Surrogate-model predictions

At the surrogate HSE06 level, the first-neighbour pair formed by interstitial N and Ta on the Ti sublattice in rutile (TiO2) (remark: shallow levels aren't counted) shows a location of ε(+1/0) above the valence band edge of 1.95 eV. According to surrogate HSE06, substitutional copper on the hafnium sublattice next to magnesium replacing a hafnium atom in ferroelectric orthorhombic HfO2 (remark: shallow levels aren't counted) has a E(-3/-4) − E_VBM of 2.37 eV. According to ML-predicted HSE06, a complex of a Ga_Ge substitution and a Ni atom at an interstitial site in alpha-Ge (remark: shallow levels aren't counted) has a 0/-1 thermodynamic level (from VBM) of 0.28 eV. At the ML-estimated HSE06 level, a complex of the W_Mo substitutional defect and one Be atom in an interstitial position at nearest-neighbour separation in molybdenite (MoS2) (space group P63/mmc) (remark: shallow levels aren't counted) shows a thermodynamic +1/0 level above the valence band of 1.14 eV. According to ML-predicted HSE06, interstitial cobalt beside a fluorine atom occupying a nitrogen site in wurtzite GaN (remark: shallow levels aren't counted) has a transition level above valence band (+4/+3) of 0.56 eV. According to ML-HSE06, a N_i interstitial beside beryllium at a silicon site in 4H-SiC (space group P63mc) (remark: shallow levels aren't counted) has an energy of the 0/-1 transition above the valence band top of 1.41 eV. According to surrogate HSE06, the 1NN complex of P at a site normally held by O with the V_O defect in monoclinic ZrO2 (space group P21/c) (remark: shallow levels aren't counted) has a location of ε(+3/+1) above the valence band edge of 2.17 eV. At the ML-estimated HSE06 level, the 1NN complex of the Fe_i defect with Fe on the Ga sublattice in β-Ga2O3 (space group C2/m) (remark: shallow levels aren't counted) shows a (+2/+1) level measured from the valence band maximum of 1.91 eV. At the ML-HSE06 level, a complex of As in place of one Al atom and Nb substituting for La in rhombohedral LaAlO3 (remark: shallow levels aren't counted) shows a ε(-2/-3) − E_V of 5.12 eV. At the estimated HSE06 level, Re on Zn's site next to interstitial N in InGaZnO4 (space group P2/m) (an ordered alloy) (remark: shallow levels aren't counted) shows a transition level for +3/+2 relative to the VBM of 1.48 eV. At the ML-estimated HSE06 level, Ba on Ga's site next to Si on Ga's site in ZB GaAs (remark: shallow levels aren't counted) shows a transition level above valence band (+2/+1) of 0.01 eV. According to surrogate HSE06, interstitial K and the Li_i defect on neighbouring sites in diamond (C) (remark: shallow levels aren't counted) has a (+2/+1) level measured from the valence band maximum of 3.02 eV. According to ML-estimated HSE06, one Mg atom in place of a host Zn atom paired with Mn at an interstitial site at nearest-neighbour distance in zinc-blende ZnS (remark: shallow levels aren't counted) has a ε(0/-1) referenced to the valence band edge of 3.24 eV. At the estimated HSE06 level, Au on Ge's site next to Lu on Ge's site in zinc-blende SiGe (an ordered alloy) (remark: shallow levels aren't counted) shows a +1/0 level relative to the VBM of 0.09 eV. At the ML-estimated HSE06 level, As replacing a Si atom paired with La in place of one Hf atom in hafnon (HfSiO4) (remark: shallow levels aren't counted) shows a transition level above valence band (+1/0) of 0.14 eV.